{"compound": "Sc3MoN4", "space_group": "I-43m", "system": "(110) surface", "method": "ML-r2SCAN", "E_vac − E_VBM [eV]": 3.2}
{"compound": "(010)-oriented La2NBr2F surface", "space_group": "Ibam", "method": "ML-r2SCAN+rVV10", "E_vac − E_VBM [eV]": 6.3}
{"compound": "(141)-oriented Sr5As2O2 surface", "space_group": "Ima2", "method": "ML-r2SCAN", "E_vac − E_VBM [eV]": 2.3}
{"compound": "CaPo (calcium polonide)", "space_group": "P63/mmc", "system": "(20-23)-oriented surface", "method": "ML-r2SCAN+rVV10", "E_vac − E_VBM [eV]": 4.7}
{"compound": "(021)-oriented Dy3InAs2Se9 surface", "space_group": "Pnnm", "method": "ML-r2SCAN", "remark": "4f levels left out", "E_vac − E_VBM [eV]": 5.3}
{"compound": "Sr3Ta2O8", "space_group": "R-3m", "system": "(0001) surface", "method": "ML-r2SCAN", "E_vac − E_VBM [eV]": 4.7}
{"compound": "(116)-oriented Be3TeSe2 surface", "space_group": "I-4m2", "method": "ML-r2SCAN+rVV10", "E_vac − E_VBM [eV]": 5.9}
{"compound": "(100)-oriented MgTiTeO6 surface", "space_group": "P42nm", "method": "ML-r2SCAN", "E_vac − E_VBM [eV]": 8.2}